Estimates from a network trained on simulations

Formula; Symmetry; System; Theory; Remark; Result
I41/a SrZnF4(101) on Pmc21 AlInN2(100) [wurtzite (11-20)]; -; -; ML-r2SCAN+rVV10; this method failed a lab check; work per unit area to separate the interface into two free surfaces 2.04 J/m^2
orthorhombic Ni₂Si (101) on top of cubic BaF₂ (111); -; -; ML-r2SCAN+rVV10 with HSE06 band edges; this method failed a lab check; Φ_Bn 3.14 eV
P solute in Ru at 700 K; -; -; ML-r²SCAN; -; GB segregation free energy -1.40 eV
amorphous zinc silicon gallium oxide (Zn₀.₄₂Si₀.₃₇Ga₀.₂₁O₁.₄₇₅); -; -; ML-r2SCAN+rVV10; a learned potential made the glass; tensile modulus 80 GPa
junction between β-AlInO₃ and β-Al₀.₅In₀.₂₅Ga₁.₂₅O₃, pseudomorphic on β-Ga₂O₃(010); -; -; an ML model of a dielectric-dependent hybrid + spin-orbit coupling; this method failed a lab check; VBO (first layer − the second layer) -0.05 eV
GeS₂; Ibam, #72; -; ML-r2SCAN+rVV10; -; hole mass 1.77 mₑ
C₁₈H₁₀Br₂N₂O₄; P2₁/c, #14; at T = 300 K; ML-r²SCAN; -; lattice thermal conductivity without isotope scattering 1.61 W m⁻¹ K⁻¹
tetragonal SrAu₂O₄ (110) with a tetragonal HgCdTe₂ (100) [zincblende (110)] overlayer; -; -; ML-r2SCAN+rVV10; this method failed a lab check; work per unit area to separate the interface into two free surfaces 1.37 J/m^2
cubic KBr (100)/tetragonal CuGaSe₂ (110) heterojunction; -; -; ML-r2SCAN+rVV10 with HSE06 band edges; -; VBO (film − the substrate) -2.04 eV
Sb (011̄2)/single-layer WSSe (Se side down) contact; -; -; ML-r2SCAN+rVV10 with HSE06 band edges; this method failed a lab check; Φ_Bn 0.94 eV
junction between CaHfO₃ and SrTiO₃, pseudomorphic on SrTiO₃(001); -; -; an ML model of a dielectric-dependent hybrid + spin-orbit coupling; this method failed a lab check; VBO (first layer − the second layer) -0.64 eV
AcFe₂Al₉; Ama2, #40; -; ML-r²SCAN; -; enthalpy of formation -0.23 eV/atom